{"compound": "Ca2AgAu3Al4", "space_group": "P-4m2", "method": "ML-r²SCAN", "plasma frequency [eV]": 5.46}
{"compound": "amorphous 62.8HfO2–32.5WO3–4.7Al2O3 (mol%)", "method": "ML-r2SCAN+rVV10", "remark": "a learned potential made the glass", "Young's modulus [GPa]": 90}
{"compound": "V3Ni on top of HfO2", "method": "ML-r²SCAN", "remark": "a learned potential made the glass", "unrelaxed work of separation [J/m²]": 3.15}
{"compound": "CSSc2", "space_group": "P6_3/mmc, #194", "system": "(10-10)-oriented surface", "method": "ML-RPBE", "adsorption energy of H by RPBE [eV]": -0.44}